Rough figures, taken from calculations and perturbed at random

According to approximate HSE06, Ag on interstitial sites [+1] in HfZrO4 (Pc) (ordered ferroelectric) has an activation energy for migration (along [1 0 0]) of 1.39 eV.

According to approximate r2SCAN, the -1 state of vacancy-mediated P_As (V_As partner) in GaAs (F-43m) (zinc-blende) has an activation energy for migration (in all three dimensions) of 2.5 eV.

According to approximate r2SCAN, Pt in interstitial configuration [0] in GaSb (F-43m) (zinc-blende) has a diffusion barrier (in all three dimensions) of 0.4 eV.

At the approximate r2SCAN level, As migration by the interstitial mechanism in WS2 (P63/mmc) (bulk 2H, charge -1) (remark: In r2SCAN a form with the displaced host atom further from the guest, or the host further rearranged, lies up to 0.3 eV below the lowest compact form) shows a migration energy (within the (0 0 1) plane) of 0.86 eV.